Surrogate-model predictions for real and hypothetical materials:

- monoclinic HfRb₂Te₃ (C2/m), neutral Te vacancy (VTe), Te-rich: ML-r2SCAN+rVV10 defect formation energy 3.71 eV
- Y4SbTe3 (P63/mmc): ML-r2SCAN resistivity at 300 K 43.6 μΩ cm
- Mn(CO3)2 (R-3), (10-11) surface: ML-r2SCAN+U surface energy 0.61 J/m²
- Rb8Rh3O8 (C2/m), (001) surface: ML-r2SCAN work function 1.82 eV
- orthorhombic barium pyroarsenate (001) (Pnma), from the bulk band edges: ML-r2SCAN ionization potential 6.33 eV
- cubic PtGeS (110) (P2₁3): ML-r2SCAN ionization potential 5.37 eV
- tetragonal SnTiPd₂ (101) (I4/mmm): ML-r2SCAN surface energy 1.44 J/m²
- a-Te–Bi–B–O (18.8 at.% Te, 12.3 at.% Bi, 5.1 at.% B and 63.8 at.% O): ML-r2SCAN+rVV10 (remark: a learned potential made the glass) Young's modulus 42.6 GPa
- amorphous B55Si26Al19 oxide: ML-r2SCAN+rVV10 (remark: a learned potential made the glass) formation energy -2.75 eV/atom
- monoclinic Cu₁₆MgSi₇Se₁₆F₈ (Pm): ML-r2SCANh predicted band gap 1.73 eV
- rhombohedral Ba₆YGaB₆O₁₈ (R3̄): ML-r2SCAN mean lattice thermal conductivity with one isotope of each element at 300 K by the Boltzmann equation in r2SCAN 2.18 W/(m K)
- amorphous Si68Sr16Al16 oxynitride with 14% N: ML-r2SCAN with HSE06's shift (remark: a learned potential made the glass; this method failed a lab check) predicted Tauc gap 5.88 eV
- Fd-3m Si(100) on P21/m Zn3Mo2O9(001): ML-r2SCAN+rVV10 with HSE06 band edges valence offset (film less substrate) 2.85 eV
- orthorhombic SnZnSc₄O (Cmcm): ML-r2SCAN energy of formation -1.28 eV per atom
- a-Hf–La–O–N (29.9 at.% Hf, 8 at.% La, 42.9 at.% O and 19.3 at.% N): ML-r2SCAN (remark: a learned potential made the glass) static dielectric constant 23.5
- orthorhombic AlBa₃Si₂ (Pnnm), migration of the Ba vacancy, path: the easiest: ML-r2SCAN on a learned potential's paths migration barrier 0.60 eV
- CdTe(110) covered by BaMg₂P₂(0001): ML-r2SCAN+rVV10 with HSE06 band edges valence offset (film less substrate) 0.03 eV
- orthorhombic IrBiY₂O₈ (Cmmm): ML-r2SCAN electronic permittivity by r2SCAN 6.64
- W alloyed with Tl (T = 400 K): ML-r2SCAN free energy of segregation to grain boundaries -1.88 eV
- BiLi3Cl6 (R-3), (21-31) surface: ML-r2SCAN ionization potential 7.11 eV
- NbRu(111)/TmN(100) Schottky contact: ML-r2SCAN+rVV10 with HSE06 band edges (remark: this method failed a lab check; 4f levels left out) electron barrier -0.11 eV
- a-Al–Si–Sc–O (19.4 at.% Al, 13.8 at.% Si, 4.1 at.% Sc and 62.8 at.% O): an ML model of a learned potential density 2.69 g/cm³
- trigonal ZnCa₂O₃ (101̄2) (P3̄m1): ML-RPBE adsorption energy of O by RPBE 2.48 eV
- monoclinic Al₂Cu₂TeSe₃ (C2): ML-r2SCAN+rVV10 mean lattice thermal conductivity with one isotope of each element at 300 K by the Boltzmann equation in r2SCAN 6.0 W/(m K)